Machine-learning estimates, not calculations

According to ML-r2SCAN+rVV10, a film of Im3̄m Fe(110) on I4̄2m Cu₂ZnGeSe₄(101) (remark: this method failed a lab check: work of separation) has a work of separation of 2.57 J/m². At the ML-r2SCAN+rVV10 level, a film of P6̄m2 MoP(101̄1) on P4/mmm TiAlN₂(001) [rock salt (100)] shows a work of separation of 2.95 J/m². At the ML-r2SCAN+rVV10 level, a film of R3̄m Bi(0001) on F4̄3m GaP(100) (remark: this method failed a lab check: work of separation) shows a work of separation of 0.48 J/m². At the ML-r2SCAN+rVV10 level, I4/mmm TiAl3(112) on I4/mcm Zr2Si(101) shows a work of separation of 3.02 J/m². According to ML-r2SCAN+rVV10, a film of P6₃/mmc Tm(0001) on P2₁/c Ba₂TiO₄(010) (remark: this method failed a lab check: work of separation) has a work of separation of 1.36 J/m². According to ML-r2SCAN+rVV10, I4/mmm Pt2Si(100) on P42/mnm CrO2(110) has a work of separation of 1.38 J/m². At the ML-r2SCAN+rVV10 level, a film of I4/mmm Gd₂BiO₂(101) on Fd3̄m YIr₂(100) shows a work of separation of 2.35 J/m². At the ML-r2SCAN+rVV10 level, a film of Pbam Ru₅Si₃(010) on I4/mcm CoSn₂(100) shows a work of separation of 2.47 J/m².